Machine-learning estimates, not calculations

ML-predicted r2SCAN+rVV10 gives the tungsten(110)/vanadium disilicide (11−21) interface (remark: this method has passed no lab check, and failed one on pairs that react) a work of separation of 4.81 J/m².
ML-predicted r2SCAN+rVV10 predicts that Fddd Sc2Te3(001) on Pnma SrZrO3(001) has a work of separation of 1.42 J/m².
ML-predicted r2SCAN+rVV10 predicts that potassium(111) covered by TiRe(110) has a work of separation of 1.18 J/m².
ML-predicted r2SCAN+rVV10 gives Co2FeAl(111) covered by Zr2Se(100) a work of separation of 2.85 J/m².
ML-predicted r2SCAN+rVV10 predicts that Fd-3m SrPd2(100) on I4/mmm BaO2(001) (remark: this method failed a lab check: work of separation) has a work of separation of 2.04 J/m².
ML-predicted r2SCAN+rVV10 predicts that the thallium(0001)/N-terminated ditantalum nitride (11−21) interface (remark: this method has passed no lab check, and failed one on pairs that react) has a work of separation of 0.9 J/m².
ML-predicted r2SCAN+rVV10 gives yttrium indium oxide (10-10) covered by hafnium nitride (100) (remark: this method failed a lab check: work of separation) a work of separation of 2.88 J/m².
ML-predicted r2SCAN+rVV10 gives cubic hafnium oxide (111) covered by rhenium(0001) (remark: this method failed a lab check: work of separation) a work of separation of 1.35 J/m².
ML-predicted r2SCAN+rVV10 predicts that praseodymium hexaboride (111) covered by hexagonal niobium nitride (10-11) has a work of separation of 2.72 J/m².
ML-predicted r2SCAN+rVV10 predicts that cubic cesium lead bromide (110) covered by iridium triarsenide (110) has a work of separation of 0.79 J/m².
ML-predicted r2SCAN+rVV10 predicts that monoclinic alumina(100) covered by praseodymium oxychloride (001) has a work of separation of 0.34 J/m².
ML-predicted r2SCAN+rVV10 gives potassium nitrate (11-20) covered by hexagonal boron nitride (0001) a work of separation of 0.29 J/m².
ML-predicted r2SCAN+rVV10 gives the scandium(0001)/dititanium nitride (110) interface (remark: this method has passed no lab check, and failed one on pairs that react) a work of separation of 2.77 J/m².
ML-predicted r2SCAN+rVV10 gives the ruthenium(0001)/rutile-structured germanium dioxide (100) interface (remark: this method failed a lab check: a work of adhesion's change between two substrates) a work of separation of 1.53 J/m².
ML-predicted r2SCAN+rVV10 predicts that the tin(100)/yttrium phosphate (100) interface (remark: this method failed a lab check: a work of adhesion's change between two substrates) has a work of separation of 0.47 J/m².
ML-predicted r2SCAN+rVV10 predicts that the ruthenium(0001)/calcium carbonate (10−14) interface (remark: this method failed a lab check: a work of adhesion's change between two substrates) has a work of separation of 0.85 J/m².